According to ML-r2SCAN+rVV10, CdCl6I2Na6 (Fm-3m) has a ΔE(VB1–VB2) of 0.00 eV.